Estimates only: a machine-learned model predicted what each named method would give, and no value below is a calculation or measurement. Some random noise has been added.

System: the La(111)/anti-rutile-type Ti2N(101) stack with 2.6e14 Mg atoms per square centimetre between the layers (remark: not checked against measurements); functional: ML-r2SCAN; relaxed separation work (lower of the values for leaving the impurity on the film or on the substrate): 1.91 J/m².
For Sn(100) on rutile-type SnO2(101) with 6.4e14 atoms/cm² of Cr where the two meet (remark: this method failed a lab check: a work of adhesion's change between two substrates), the relaxed separation energy per unit area at the ML-r2SCAN+rVV10 level of theory is about 0.8 J/m².
Using ML-r2SCAN+rVV10, we find that the relaxed separation work (lower of the values for leaving the impurity on the film or on the substrate) for the Li(110)/TaN-ended ε-Fe2N-type Ta2N(-12-11) interface with O impurities at 7.8e14 cm⁻² (remark: this method has passed no lab check, and failed one on pairs that react) is about 2.3 J/m².
The table lists the ML-r2SCAN film-substrate work of separation (including relaxation, with the impurity remaining on the surface where it is more stable) for B-ended W2B(001) (CuAl2 structure) covered first with 8.9e14 atoms/cm² of S and then with Ca(111) (remark: not checked against measurements) as 0.48 J/m².
This section concerns an overlayer of NiAl(110) on rock salt-type NbN(001) with 8.6e14 C atoms per square centimetre at the buried interface (remark: this method has passed no lab check, and failed one on pairs that react), whose relaxed separation work (lower of the values for leaving the impurity on the film or on the substrate) in ML-r2SCAN+rVV10 is about 2.59 J/m2.
Property: interfacial work of separation (both surfaces relaxed, impurity retained by the one that binds it more strongly); system: the Bi(0001)/tungsten carbide-type TaN(10-10) boundary decorated with an amount of Cl equivalent to 2.17 ML (remark: this method has passed no lab check, and failed one on pairs that react); ML-r2SCAN+rVV10 value: about 1.5 J/m2.
For K(110) on Ta-ended TaN(0001) (tungsten carbide structure) with a sheet density of 6.7e14 O atoms per cm² between them (remark: this method has passed no lab check, and failed one on pairs that react), the separation energy per unit area (after relaxation, impurity kept on the side that minimizes the energy) at the ML-r2SCAN+rVV10 level of theory is 1.2 J/m2.
Modelling Y(0001) on ε-TaN-type TaN(10-11) with N at a coverage of 0.25 ML trapped beneath the film (remark: not checked against measurements) with ML-r2SCAN, one finds that the work of separation after relaxation is about 2.5 J/m².
Result for TiN(001) in contact with fluorite-type CaF2(110) across an interface containing Cl at an areal density of 6.0 nm^-2 (remark: not checked against measurements), ML-r2SCAN level, relaxed separation work: 0.6 J/m2.
For TiN(001) deposited over a sheet density of 1.3e15 O atoms per cm² on NaCl(001) (rock salt structure) (remark: this method failed a lab check: a work of adhesion's change between two substrates), the relaxed interfacial work of separation expected from ML-r2SCAN+rVV10 is about 0.46 J/m2.
At the ML-r2SCAN level, the work of separation after relaxation for Mo(110) deposited over 11.9 atoms/nm² of N on ScB2(10-11) (aluminium diboride structure) (remark: not checked against measurements) is 3.9 J/m2.
The table lists the ML-r2SCAN interfacial work of separation for Ag(111) bonded to Ti2N(101) (anti-rutile structure) with N at an areal density of 9.7 nm^-2 in between (remark: not checked against measurements) as about 1.3 J/m².
For reference, the ML-r2SCAN+rVV10 relaxed separation energy per unit area for Ni(001) on baddeleyite-type ZrO2(-111) with a sheet density of 9.0e14 Cr atoms per cm² where the two meet (remark: this method failed a lab check: a work of adhesion's change between two substrates) is 2.35 J/m2.
[ML-r2SCAN+rVV10] The relaxed work of adhesion for In(101)/MgF2(110) (rutile structure) with 13.1 atoms of S per square nanometre between film and substrate (remark: this method failed a lab check: a work of adhesion's change between two substrates) is about 0.38 J/m2.
The ML-r2SCAN+rVV10 result for the interfacial work of separation of the Ta(110)/Ti2N(111) (anti-rutile structure) boundary decorated with a sheet density of 2.3e14 Al atoms per cm² (remark: this method has passed no lab check, and failed one on pairs that react) is about 3.60 J/m².
